Surrogate-model predictions

| Formula | Symmetry | Case | Theory | Remark | Transition level above valence band (+1/0) [eV] |
|---|---|---|---|---|---|
| HfO2 | Pca21 | Lu on Hf's site next to Mn on Hf's site | surrogate HSE06 | shallow levels aren't counted | 0.84 |